Estimates for ideal, clean interfaces

Task: estimate the ML-estimated r2SCAN+rVV10 result for an YSi (010)/ScSi (001) junction.
Answer: work of separation per unit area 1.54 J m⁻²

Q: What does ML-estimated r2SCAN+rVV10 give for a Pt (100)/CoAl (110) junction?
A: The work of separation per unit area is 5.08 J m⁻².